Values estimated by a neural network for materials that may not exist (not calculations).

According to ML-r2SCAN+rVV10 with HSE06 band edges, a film of LaSe (100) on BeF<sub>2</sub> (10-10) (remark: this method failed a lab check) has an electron barrier of 2.50 eV. According to ML-r2SCAN+rVV10 with HSE06 band edges, a film of tetragonal MoO<sub>2</sub> (100) on NaMgF<sub>3</sub> (001) (remark: this method failed a lab check) has an electron barrier of 3.80 eV. According to ML-r2SCAN+rVV10 with HSE06 band edges, a film of Y<sub>2</sub>BiO<sub>2</sub> (103) on Mg<sub>2</sub>Si (111) (remark: this method failed a lab check) has an electron barrier of 0.28 eV. At the ML-r2SCAN+rVV10 with HSE06 band edges level, Pm-3m NdHg(100) on I-42m Cu2WS4(001) (remark: this method failed a lab check; 4f levels left out) shows an electron barrier of 0.56 eV. According to ML-r2SCAN+rVV10 with HSE06 band edges, a film of Au (111) on Mg<sub>3</sub>BN<sub>3</sub> (10-12) (remark: this method failed a lab check) has an electron barrier of 1.41 eV. According to ML-r2SCAN+rVV10 with HSE06 band edges, a film of ZrTe (10-11) on cubic CuI (110) (remark: this method failed a lab check) has an electron barrier of 1.22 eV. According to ML-r2SCAN+rVV10 with HSE06 band edges, Pnma PtSi(011) on I41/amd SrCu2O2(100) (remark: this method failed a lab check) has an electron barrier of 1.45 eV. According to ML-r2SCAN+rVV10 with HSE06 band edges, Fm-3m ThGe(100) on I41/a SrZnF4(001) (remark: this method failed a lab check) has an electron barrier of 1.27 eV.